# ML estimates for materials that may not exist

Mn₂PN (space group Pmm2) by ML-r2SCAN => volume 12.4 Å³/atom